formula, symmetry, method, estimated band-gap energy [eV]
Ba4Zn, Cm, ML-r2SCAN meta-GGA, 0.00